Surrogate-model predictions

{"compound": "rutile-type RuO2(100)/tetragonal AgYTe2(100)", "method": "ML-r2SCAN+rVV10", "remark": "this method failed a lab check: work of separation", "work of separation [J/m²]": 1.39}
{"compound": "D0a Cu3Al(100)/cementite-type Cr3C(010)", "method": "ML-r2SCAN+rVV10", "work of separation [J/m²]": 4.5}
{"compound": "face-centered cubic Pt(100)/orthorhombic AlInN2(100) [wurtzite (11-20)]", "method": "ML-r2SCAN+rVV10", "remark": "this method failed a lab check: work of separation", "work of separation [J/m²]": 2.97}
{"compound": "fcc Cu(110)/cubic V3Ge(100)", "method": "ML-r2SCAN+rVV10", "work of separation [J/m²]": 3.57}
{"compound": "full-Heusler Co2FeAl(110)/sulvanite-type Cu3TaTe4(100)", "method": "ML-r2SCAN+rVV10", "remark": "this method failed a lab check: work of separation", "work of separation [J/m²]": 1.16}
{"compound": "monoclinic Ta2Te3(20-1)/cubic RbI(100)", "method": "ML-r2SCAN+rVV10", "remark": "this method failed a lab check: work of separation", "work of separation [J/m²]": 0.23}
{"compound": "cubic LuMg(110)/hexagonal YSi2(10-11)", "method": "ML-r2SCAN+rVV10", "work of separation [J/m²]": 2.31}
{"compound": "tetragonal Nb21S8(100)/rhombohedral CdCl2(0001)", "method": "ML-r2SCAN+rVV10", "remark": "this method failed a lab check: work of separation", "work of separation [J/m²]": 0.51}
{"compound": "zinc-blende BN(100)/orthorhombic MgSiN2(010)", "method": "ML-r2SCAN+rVV10", "work of separation [J/m²]": 4.61}
{"compound": "B2 TmTl(110)/cubic ZnS(110)", "method": "ML-r2SCAN+rVV10", "remark": "this method failed a lab check: work of separation", "work of separation [J/m²]": 1.61}
{"compound": "body-centered cubic V(100)/cubic Laves phase NdMg2(111)", "method": "ML-r2SCAN+rVV10", "work of separation [J/m²]": 2.77}
{"compound": "Pbcn V2C(010) on Pm-3m Ca3PN(110)", "method": "ML-r2SCAN+rVV10", "remark": "this method failed a lab check: work of separation", "work of separation [J/m²]": 1.98}
{"compound": "cubic C(111)/cuprite Cu2O(110)", "method": "ML-r2SCAN+rVV10", "work of separation [J/m²]": 1.25}
{"compound": "CaF2(111) (fluorite type) covered by Pt(001)", "method": "ML-r2SCAN+rVV10", "remark": "this method failed a lab check: a work of adhesion's change between two substrates", "work of separation [J/m²]": 0.47}
{"compound": "cubic GaSb(110)/hexagonal WSe2(0001)", "method": "ML-r2SCAN+rVV10", "work of separation [J/m²]": 0.24}
{"compound": "P6/mmm VB2(10-11) on Cmcm Y3Ge4(001)", "method": "ML-r2SCAN+rVV10", "work of separation [J/m²]": 2.66}
{"compound": "OsO2(110) (rutile type) covered by Y(0001)", "method": "ML-r2SCAN+rVV10", "remark": "this method has passed no lab check, and failed one on pairs that react", "work of separation [J/m²]": 5.15}
{"compound": "wurtzite-derived Mg2PN3(100)/orthorhombic GeSe(100)", "method": "ML-r2SCAN+rVV10", "work of separation [J/m²]": 0.55}
{"compound": "orthorhombic Cu3Sn(001)/monoclinic NdSe2(100)", "method": "ML-r2SCAN+rVV10", "remark": "this method failed a lab check: work of separation", "work of separation [J/m²]": 0.75}
{"compound": "cubic RbBr(110)/β-TeO3(01-12)", "method": "ML-r2SCAN+rVV10", "work of separation [J/m²]": 0.74}
{"compound": "hexagonal NiAs(10-10)/cubic YP(100)", "method": "ML-r2SCAN+rVV10", "work of separation [J/m²]": 0.94}
{"compound": "I-42d AgGaSe2(101) on F-43m InAs(110)", "method": "ML-r2SCAN+rVV10", "work of separation [J/m²]": 0.6}
{"compound": "hexagonal LaCu2(10-11)/rhombohedral KLaTe2(01-12)", "method": "ML-r2SCAN+rVV10", "remark": "this method failed a lab check: work of separation", "work of separation [J/m²]": 0.78}
{"compound": "P-3m1 Ni2In3(0001) on Fd-3m LuIr2(111)", "method": "ML-r2SCAN+rVV10", "work of separation [J/m²]": 2.84}
{"compound": "Cmcm HfGe2(010) on P-6m2 NbN(10-12)", "method": "ML-r2SCAN+rVV10", "work of separation [J/m²]": 3.58}
{"compound": "Pnma TiSi(001) on Fm-3m ScS(100)", "method": "ML-r2SCAN+rVV10", "work of separation [J/m²]": 1.36}
{"compound": "TiSi2(111) (C54 structure) covered by Zn(0001)", "method": "ML-r2SCAN+rVV10", "remark": "this method has passed no lab check, and failed one on pairs that react", "work of separation [J/m²]": 1.41}
{"compound": "rhombohedral SbI3(0001)/cubic GeTe(111)", "method": "ML-r2SCAN+rVV10", "work of separation [J/m²]": 0.33}
{"compound": "PbF2(111) (fluorite type) covered by Rh(111)", "method": "ML-r2SCAN+rVV10", "remark": "this method failed a lab check: a work of adhesion's change between two substrates", "work of separation [J/m²]": 0.92}
{"compound": "cubic LaMg(110)/orthorhombic Ca2SnO4(101)", "method": "ML-r2SCAN+rVV10", "remark": "this method failed a lab check: work of separation", "work of separation [J/m²]": 2.21}
{"compound": "delafossite PtCoO2(0001)/tetragonal SrTiN2(001)", "method": "ML-r2SCAN+rVV10", "remark": "this method failed a lab check: work of separation", "work of separation [J/m²]": 2.51}
{"compound": "tetragonal Nb5Se4(110)/hexagonal CaIn2P2(0001)", "method": "ML-r2SCAN+rVV10", "remark": "this method failed a lab check: work of separation", "work of separation [J/m²]": 1.2}